| crystal | space group | case | method | result |
|---|---|---|---|---|
| FeCrO3 | R-3 | at 300 K | ML-r2SCAN+U | lattice thermal conductivity κ$_l$ in the absence of isotopic disorder 16.9 W m⁻¹ K⁻¹ |
| GaIn$_2$N$_3$ | Cmc2$_1$ | - | ML-r2SCAN+rVV10 | average lattice thermal conductivity κ$_L$ at 300 K without isotope scattering (Boltzmann transport equation, r2SCAN) 61 W m⁻¹ K⁻¹ |